Surrogate-model predictions

| formula | symmetry | system | theory | result |
|---|---|---|---|---|
| hexagonal BN | - | F on N's site next to I on N's site | ML-HSE06 | binding energy when E_F lies at mid-gap 0.88 eV |
| 4H-SiC | P63mc | Pd_Si-Sc_Si complex | ML-HSE06 | energy gain upon Pd_Si(0) + Sc_Si(-1) → Pd_Si–Sc_Si(-1) 0.13 eV |
| monoclinic HfO2 | - | Ba on Hf's site next to Na on Hf's site | surrogate HSE06 | pair binding energy for a Fermi level at the conduction band's bottom -0.73 eV |
| silicon | - | interstitial Fe next to interstitial Ni | surrogate HSE06 | binding energy (attraction positive) for Fe_i(0) + Ni_i(0) → Fe_i–Ni_i(0) 0.18 eV |
| monoclinic ZrO2 | - | Ti-on-Zr substitution with one Be atom in place of a host Zr atom as its nearest neighbour | estimated HSE06 | binding energy with pair and constituents neutral 0.42 eV |
| α-quartz SiO2 | - | complex of boron substituting for silicon and copper at a silicon site | estimated HSE06 | equilibrium binding energy at mid-gap -0.28 eV |
| wurtzite ZnO | - | complex of Sn occupying one Zn site and C on the O sublattice at nearest-neighbour separation | ML-predicted HSE06 | binding energy (attraction positive) for C_O(-1) + Sn_Zn(+1) → C_O–Sn_Zn(0) 1.96 eV |
| HfZrO4 | Pc | P_Hf-Na_i complex, an ordered alloy | ML-HSE06 | binding energy of the 0 complex 0.86 eV |
| rutile SnO2 | P42/mnm | Mn on the Sn site next to P replacing a Sn atom | surrogate HSE06 | binding energy of the +1 complex 0.31 eV |
| 2H-MoS2 | P63/mmc | Sr substituting for Mo adjacent to the F_S substitutional defect | surrogate HSE06 | neutral-state association energy 2.24 eV |
| wurtzite GaN | P63mc | nearest-neighbor pair of a Zr atom occupying a Ga site and La at a Ga site | ML-estimated HSE06 | binding energy (attraction positive) for La_Ga(0) + Zr_Ga(+1) → La_Ga–Zr_Ga(+1) 0.11 eV |
| zinc-blende SiGe | F-43m | Cu interstitial directly beside the Sn_Ge substitutional defect, an ordered alloy | estimated HSE06 | charge-neutral pair binding energy 0.11 eV |
| β-Si3N4 | - | zirconium in place of one silicon atom beside arsenic in place of one nitrogen atom | ML-estimated HSE06 | binding energy associated with As_N(0) + Zr_Si(-2) → As_N–Zr_Si(-2) 0.75 eV |
| rutile GeO2 | - | In_Ge-Ti_Ge complex | ML-HSE06 | binding energy (positive if they attract) (between neutral defects) 0.11 eV |
| bixbyite In2O3 | - | Fe_In-Ge_In pair | surrogate HSE06 | binding energy (positive if they attract) (between neutral defects) 0.52 eV |
| θ-Al2O3 | - | Sc at a site normally held by Al paired with the Mg_Al substitutional defect at nearest-neighbour distance | estimated HSE06 | binding energy when E_F lies at the valence band's top 0.18 eV |